Machine-learning estimates, not calculations

[ML-r²SCAN+rVV10] TbAsO₄(110) on a CsN₃(101) substrate: work of separation = 0.76 J/m²
[ML-r²SCAN+rVV10] YPt₃(100) on a SrN₆(011) substrate (remark: this method failed a lab check: work of separation): work of separation = 0.74 J/m²
[ML-r²SCAN+rVV10] GaP(111)B on a hexagonal BN(0001) substrate: work of separation = 0.37 J/m²
[ML-r²SCAN+rVV10] Y₂C(0001) on a NaScO₂(101̄4) substrate (remark: this method failed a lab check: work of separation): work of separation = 0.81 J/m²
[ML-r²SCAN+rVV10] BaS(100) on a CsHgF₃(100) substrate: work of separation = 1.81 J/m²
[ML-r²SCAN+rVV10] TaN(112̄0) (P6̄2m) on a Ni₃P(100) substrate: work of separation = 2.35 J/m²
[ML-r²SCAN+rVV10] Ru(101̄0) on a Zr₂Si(101) substrate: work of separation = 5.16 J/m²
[ML-r²SCAN+rVV10] Fm-3m Rh2P(110) on P4/nmm NdOBr(001) (remark: this method failed a lab check: work of separation): work of separation = 0.41 J/m²
[ML-r²SCAN+rVV10] Y₂BiO₂(001) on a Sb₂Te₃(0001) substrate (remark: this method failed a lab check: work of separation): work of separation = 2.09 J/m²
[ML-r²SCAN+rVV10] R-3c LaAlO3(11-20) on Fm-3m Mg2Si(110): work of separation = 1.69 J/m²
[ML-r²SCAN+rVV10] PrB₆(111) on a WSe₂(0001) substrate (remark: this method failed a lab check: work of separation): work of separation = 0.42 J/m²
[ML-r²SCAN+rVV10] Pd₃S(001) on a monoclinic MoO₂(101̄) substrate: work of separation = 1.11 J/m²
[ML-r²SCAN+rVV10] Tc(0001) on a Zr₂Se(010) substrate: work of separation = 3.61 J/m²
[ML-r²SCAN+rVV10] ZrSe₂(0001) on a NaYS₂(0001) substrate: work of separation = 0.36 J/m²
[ML-r²SCAN+rVV10] ZrPtGe(100) on a ZrW₂(100) substrate: work of separation = 4.2 J/m²
[ML-r²SCAN+rVV10] P42/mnm MoO2(100) on Fm-3m YP(100): work of separation = 1 J/m²
[ML-r²SCAN+rVV10] WTe₂(001) on a LaPt₂(111) substrate: work of separation = 1.47 J/m²
[ML-r²SCAN+rVV10] RuAl(110) on BaF2(111) (fluorite structure) (remark: this method failed a lab check: a work of adhesion's change between two substrates): work of separation = 0.57 J/m²
[ML-r²SCAN+rVV10] W(110) on KMgF3(110) (cubic perovskite structure) (remark: this method failed a lab check: a work of adhesion's change between two substrates): work of separation = 0.73 J/m²
[ML-r²SCAN+rVV10] Fe(100) on a TaO₂(100) substrate: work of separation = 2.37 J/m²
[ML-r²SCAN+rVV10] Pm-3m MgAg(110) on I4/mcm Mo2B(001): work of separation = 2.95 J/m²
[ML-r²SCAN+rVV10] Nb₂₁S₈(110) on an Au(110) substrate: work of separation = 3.97 J/m²
[ML-r²SCAN+rVV10] BeSe(110) on a LuNiSb(110) substrate: work of separation = 0.81 J/m²
[ML-r²SCAN+rVV10] Al(111) on a Si₂CN₄(100) substrate (remark: this method failed a lab check: work of separation): work of separation = 1.33 J/m²
[ML-r²SCAN+rVV10] Pm-3m HoTl(111) on P6/mmm YCu5(11-21): work of separation = 2.56 J/m²
[ML-r²SCAN+rVV10] hexagonal La(0001) on an In(101) substrate: work of separation = 2.07 J/m²
[ML-r²SCAN+rVV10] Ba₂ZnN₂(101) on a SrF₂(111) substrate: work of separation = 0.31 J/m²
[ML-r²SCAN+rVV10] C2/c SnNb2O6(100) on I4/mmm Sr4P2O(101): work of separation = 1.24 J/m²
[ML-r²SCAN+rVV10] NdTe(100) on a Ru(101̄0) substrate: work of separation = 2.85 J/m²
[ML-r²SCAN+rVV10] Y₂BiO₂(001) on a RbN₃(001) substrate (remark: this method failed a lab check: work of separation): work of separation = 0.85 J/m²
[ML-r²SCAN+rVV10] Cu(110) on a TlAlF₄(001) substrate (remark: this method failed a lab check: work of separation): work of separation = 0.44 J/m²
[ML-r²SCAN+rVV10] ZnWO₄(010) on a SiO₂(100) (P4₁2₁2) substrate: work of separation = 1.83 J/m²